Surrogate-model predictions (not first-principles results)

formula, method, valence band lineup (AgScO2 measured from RbLuSe2) [eV]
rhombohedral AgScO2(11-20)/rhombohedral RbLuSe2(10-14), ML-r²SCAN+rVV10 with HSE06 band edges, -1.21